Machine-learning estimates, not calculations

ML-r2SCAN+rVV10 gives a film of Ta5Ge3(110) (I4/mcm) on Mo5Si3(110) (I4/mcm) an ideal work of separation of 5.5 J/m2. ML-r2SCAN+rVV10 gives a film of Cr3C2(001) (Pnma) on Co2FeAl(110) (Fm-3m) an ideal work of separation of 4.7 J/m2.